Properties predicted by machine learning for materials that may not exist (not first-principles results)

Calculations on triclinic Bi2Ag6Lu3SbSe12 (P-1) with ML-r2SCAN yield an electron effective mass of 0.41 m0.

Calculations on monoclinic Na9Al3Si2Sn2Te13 (P2/m) with ML-r2SCAN+rVV10 yield an electron effective mass of 0.51 m0.

Calculations on triclinic C14Na14F3NO2 (P-1) with ML-r2SCAN+rVV10 yield an electron effective mass of 1.53 m0.

Calculations on C6H10O3N2·H2O (P1) with ML-r2SCAN+rVV10 yield an electron effective mass of 4.7 m0.

Calculations on orthorhombic MgSr2As2 (Cmc21) with ML-r2SCAN+rVV10 yield an electron effective mass of 0.36 m0.

Calculations on SrNiSi2O6 (C2/c) with ML-r2SCAN+U yield an electron effective mass of 17.4 m0.

Calculations on monoclinic Ga2SbOCl7 (P21/m) with ML-r2SCAN+rVV10 yield an electron effective mass of 3.4 m0.

With ML-r2SCAN+U, we obtain for La4Mn3TiO12 (P-1) an electron effective mass of 1.12 m0.

With ML-r2SCAN, we obtain for triclinic CuHo6Li5O12 (P1) an electron effective mass of 0.81 m0.

With ML-r2SCAN, we obtain for RbTc2F11 (Ibam) an electron effective mass of 19.7 m0.

Calculations on triclinic Tl2MnNa6Rb3Br18 (P1) with ML-r2SCAN+U+rVV10 yield an electron effective mass of 5.1 m0.

Calculations on trigonal AlMo2B3O9 (P-3c1) with ML-r2SCAN yield an electron effective mass of 5.3 m0.

With ML-r2SCAN, we obtain for trigonal Zn2SrAs2 (P-3m1) an electron effective mass of 0.175 m0.

Calculations on SiBS (Pnna) with ML-r2SCAN+rVV10 yield an electron effective mass of 0.52 m0.

Calculations on monoclinic V2CuO6 (C2/c) with ML-r2SCAN yield an electron effective mass of 6.6 m0.

Calculations on orthorhombic CrMnSb2O8 (Cmmm) with ML-r2SCAN+U yield an electron effective mass of 2.47 m0.

With ML-r2SCAN, we obtain for KV2IO8 (C2/m) an electron effective mass of 2.06 m0.

Calculations on orthorhombic Zn3LaAs3 (Ama2) with ML-r2SCAN yield an electron effective mass of 0.39 m0.

Calculations on monoclinic Al3Be2I13 (Cm) with ML-r2SCAN+rVV10 yield an electron effective mass of 1.42 m0.

Calculations on monoclinic Nd2P3N7 (C2/c) with ML-r2SCAN yield an electron effective mass of 1.18 m0.

With ML-r2SCAN+rVV10, we obtain for rhombohedral SbGeTe3 (R-3) an electron effective mass of 0.117 m0.

Calculations on triclinic SrMgSnAs2O8 (P-1) with ML-r2SCAN yield an electron effective mass of 1.42 m0.

Calculations on trigonal OsTiLaO6 (P312) with ML-r2SCAN yield an electron effective mass of 5.5 m0.

Calculations on Rb10In2Si9Br3 (I4mm) with ML-r2SCAN+rVV10 yield an electron effective mass of 1.18 m0.

With ML-r2SCAN+rVV10, we obtain for orthorhombic Ga3AsS3 (P2221) an electron effective mass of 0.212 m0.

Calculations on orthorhombic Al4GaP5 (Cmc21) with ML-r2SCAN+rVV10 yield an electron effective mass of 0.41 m0.

Calculations on tetragonal WNa2Se4 (I-42m) with ML-r2SCAN+rVV10 yield an electron effective mass of 1.03 m0.

Calculations on triclinic V10Ta2Mg17S47 (P1) with ML-r2SCAN+rVV10 yield an electron effective mass of 7.7 m0.

Calculations on Rb6In3NiW3Au2F26 (Fm-3m) with ML-r2SCAN+U yield an electron effective mass of 2.20 m0.

With ML-r2SCAN+rVV10, we obtain for monoclinic Ca5GeBr12 (C2/m) an electron effective mass of 1.32 m0.

With ML-HSE06 + SOC, we obtain for orthorhombic Sr15Te3As2P12 (Cmce) an electron effective mass of 0.78 m0.

Calculations on cubic BiCuBa2 (Fm-3m) with ML-r2SCAN+rVV10 yield an electron effective mass of 0.201 m0.